These calculated values have been blurred a little, so none is exact

compound	system	functional	remark	result
tetragonal strontium titanium trioxide	interstitial H (H$_{\mathrm{i}}$) diffusion, q=+1	approximate r2SCAN	-	migration barrier (in all three dimensions) 0.19 eV
polar orthorhombic hafnium(IV) oxide	interstitial Ag (Ag$_{\mathrm{i}}$) diffusion, q=0, unpaired electrons: 1	approximate r2SCAN	-	migration barrier (along [0 0 1]) 1.35 eV
ordered zincblende Si$_{0.5}$Ge$_{0.5}$	interstitial Li (Li$_{\mathrm{i}}$) diffusion, q=+1	approximate HSE06	-	migration barrier (in all three dimensions) 0.49 eV
hexagonal lanthanum sesquioxide	interstitial In (In$_{\mathrm{i}}$) diffusion, q=+3	approximate r2SCAN	The lowest form's or the saddle's largest moves, in the smaller cell and then in HSE06, add up to over 0.8 Å, so HSE06's value is less sure	migration barrier (within the (0 0 1) plane) 1.68 eV
diamond-cubic carbon	interstitial Ca (Ca$_{\mathrm{i}}$) diffusion, q=+2, unpaired electrons: 2	approximate r2SCAN	In r2SCAN a form with the displaced host atom further from the guest, or the host further rearranged, lies up to 0.6 eV below the lowest compact form; If the spin changes on the way, to 0 unpaired electrons, the barrier in r2SCAN could be as low as 2.29 eV, or lower if opposite spins part; If the spin changes on the way, to 0 unpaired electrons, the barrier in HSE06 could be as low as 2.50 eV, or lower if opposite spins part	migration barrier (in all three dimensions) 2.86 eV
rutile tin(IV) oxide	interstitial W (W$_{\mathrm{i}}$) diffusion, q=+6	approximate r2SCAN	r2SCAN's barrier changed by -0.32 eV from the smaller supercell to the larger, so it may not be converged in the cell's size; In r2SCAN another form that isn't compact lies up to 0.2 eV below the one that the barrier counts from; The lowest form's or the saddle's largest moves, in the smaller cell and then in HSE06, add up to over 0.8 Å, so HSE06's value is less sure	migration barrier (within the (0 0 1) plane) 1.34 eV
rhombohedral lithium metatantalate	interstitial Zn (Zn$_{\mathrm{i}}$) diffusion, q=+2	approximate r2SCAN	-	migration barrier (within the (0 0 1) plane) 2.07 eV
fluorite-type calcium difluoride	interstitial Ag (Ag$_{\mathrm{i}}$) diffusion, q=+1	approximate r2SCAN	r2SCAN's barrier changed by -0.33 eV from the smaller supercell to the larger, so it may not be converged in the cell's size	migration barrier (in all three dimensions) 2.2 eV